## HfTi2Co4Sn2Sb (0 1 0) (Imm2, no. 44)
ML-PBEsol results
vacuum work function: 4.2 eV

## cubic beryllium selenide (100)/cubic rubidium hexachlorotellurate (100) heterojunction
ML-r²SCAN+rVV10 with HSE06 band edges results
VBO (BeSe − Rb2TeCl6): 1.8 eV

## alumina with a Ni3Bi metal gate, interfacial oxygen 7 nm⁻²
ML-r2SCAN results
remark: a learned potential made the glass
work of separation with slabs frozen at the interface geometry: 1.6 J m-2

## Au(111) on LaAlO3(10−10) (rhombohedral perovskite structure)
ML-r²SCAN+rVV10 results
remark: this method failed a lab check
work of separation: 0.7 J m-2

## P42/mnm TiO2(110) on I-42d CuInS2(110), fit 2
ML-r²SCAN+rVV10 results
remark: this method failed a lab check
work of separation: 0.5 J m-2

## Ni2Au13 (P4/mmm, no. 123)
ML-r2SCAN results
estimated energy gap: 0.0 eV

## Pr(SH)2Br (P21/m, no. 11)
ML-r2SCAN results
conduction-band effective mass: 0.9 m₀

## Bi2MgTiO6 (Pc), (101) surface
ML-r²SCAN+U results
ionization potential: 5.8 eV